Estimated by a model fitted to DFT

ML-HSE06 predicts that the Be_Ce-Sr_Ce complex in fluorite CeO2 (remark: shallow levels aren't counted) has a -1/-2 level relative to the VBM of 1.22 eV.